| Compound | Symmetry | Case | Theory | Remark | Transition level above valence band (0/-1) [eV] |
|---|---|---|---|---|---|
| GaOF | R-3 | O-on-F antisite defect (OF) | ML-r²SCAN with HSE06 band edges | further charges may be stable | 2.51 |
| Mg3Ta2O8 | Cmce | Mg self-interstitial (Mg_i) | ML-HSE06 | further charges may be stable | 5.98 |
| baghdadite (Ca3ZrSi2O9) | - | C atom occupying an O lattice site (CO) | ML-HSE06 | further charges may be stable | 3.22 |
| ordered Sc0.125Al0.875N | P-1 | Mg atom occupying a Sc lattice site (MgSc) | ML-r²SCAN with HSE06 band edges | further charges may be stable | 1.10 |
| C13H13Br3O3 | P-1 | missing C atom (VC) | ML-HSE06 | further charges may be stable | 3.61 |
| Ag2ZnGeS4 | I-4 | N atom occupying a S lattice site (NS) | ML-DD-RSH-CAM | further charges may be stable | 1.01 |
| GeSeS | P21/c | Al atom occupying a S lattice site (AlS) | ML-HSE06 | further charges may be stable | 1.62 |
| NaFeMoO5 | P3m1 | interstitial O | ML-r²SCAN with HSE06 band edges | further charges may be stable | 2.19 |